formula	symmetry	theory	bulk modulus B$_{0}$ [GPa]
Sn3O4F4	Pbcn	ML-r²SCAN+rVV10	72
CoIrB	P4/mbm	ML-r²SCAN	287